Machine-learning estimates, not calculations

crystal, method, remark, work of separation W_sep [J/m2]
Mo3Ga(110) deposited on Zr5Si3(10-10), ML-predicted r²SCAN+rVV10, -, 4.59
R-3m SrSn2As2(0001) on P3121 GeO2(10-10), ML-predicted r²SCAN+rVV10, this method failed a lab check: work of separation, 1.36
PtSn2(111) deposited on GaP(110), ML-predicted r²SCAN+rVV10, this method failed a lab check: work of separation, 0.86
Cr(110) on Si-ended RuSi(111) (caesium chloride structure), ML-predicted r²SCAN+rVV10, "this method has passed no lab check, and failed one on pairs that react", 3.78
P63mc MoN(10-10) on Fd-3m Co3O4(100), ML-predicted r²SCAN+rVV10, this method failed a lab check: work of separation, 3.51
YIr2(110) deposited on Ca3AsN(100), ML-predicted r²SCAN+rVV10, this method failed a lab check: work of separation, 2.24
RuP2(010) deposited on hexagonal CdSe(0001)A, ML-predicted r²SCAN+rVV10, -, 0.96
Fd-3m LaRu2(100) on F-43m AlAs(110), ML-predicted r²SCAN+rVV10, this method failed a lab check: work of separation, 2.02
TaSe3(001) deposited on Cu15Si4(110), ML-predicted r²SCAN+rVV10, -, 1.42
I41/amd ScVO4(110) on C2/c LaNbO4(010), ML-predicted r²SCAN+rVV10, -, 1.05
ScRh3(111) deposited on CaMg2Bi2(0001), ML-predicted r²SCAN+rVV10, this method failed a lab check: work of separation, 1.98
Ni3S2(21-31) deposited on Ga(100), ML-predicted r²SCAN+rVV10, -, 0.92
HfSe3(101) deposited on Rb2Se3(010), ML-predicted r²SCAN+rVV10, -, 0.33
LuIr2(111) deposited on SrGeTeO6(0001), ML-predicted r²SCAN+rVV10, this method failed a lab check: work of separation, 1.99
MoSi2(110) deposited on BaO(100), ML-predicted r²SCAN+rVV10, this method failed a lab check: work of separation, 1.08
Pt(001) on Mo2C(111) (ζ-Fe2N structure), ML-predicted r²SCAN+rVV10, "this method has passed no lab check, and failed one on pairs that react", 4.51
SrHfO3(001)/CuPd(110) interface, ML-predicted r²SCAN+rVV10, this method failed a lab check: a work of adhesion's change between two substrates, 1.31
P4/mmm CuAu(001) on F-43m ZnSe(100), ML-predicted r²SCAN+rVV10, this method failed a lab check: work of separation, 1.53
Au(110) deposited on PrB6(111), ML-predicted r²SCAN+rVV10, -, 1.78
Pt(001) on ZnF2(110) (rutile structure), ML-predicted r²SCAN+rVV10, this method failed a lab check: a work of adhesion's change between two substrates, 0.63
TiN(001) on B-ended ZrB2(0001) (aluminium diboride structure), ML-predicted r²SCAN+rVV10, "this method has passed no lab check, and failed one on pairs that react", 2.79
rhombohedral InSe(0001) deposited on SiC(111)A (F-43m), ML-predicted r²SCAN+rVV10, -, 0.6
Fm-3m Cu(100) on Fm-3m Au(110), ML-predicted r²SCAN+rVV10, -, 2.82
CaBr2(110) deposited on Rb2PtS2(013), ML-predicted r²SCAN+rVV10, -, 0.65
R-3m PdCoO2(0001) on Fm-3m NaCl(100), ML-predicted r²SCAN+rVV10, this method failed a lab check: work of separation, 0.99
Pd(100) deposited on HfTe5(010), ML-predicted r²SCAN+rVV10, -, 1.6
NdB6(111) deposited on MgO(100), ML-predicted r²SCAN+rVV10, this method failed a lab check: work of separation, 0.66
Pm-3m NbIr3(100) on Pm-3n Nb3Sn(100), ML-predicted r²SCAN+rVV10, -, 5.46
Sb(0001) deposited on La2Pd2O5(100), ML-predicted r²SCAN+rVV10, this method failed a lab check: work of separation, 0.56
Pm-3n Cr3Si(100) on Pm-3m LaMg(100), ML-predicted r²SCAN+rVV10, -, 2.88
ZnAl2O4(100) deposited on InP(100), ML-predicted r²SCAN+rVV10, -, 2.28
Mo2N(001)/In(101) interface, ML-predicted r²SCAN+rVV10, "this method has passed no lab check, and failed one on pairs that react", 2.07